1. ordered Ti2Te0.25S2.75 [C2/m, monoclinic]: ML-r2SCAN estimated band gap Eg 0.00 eV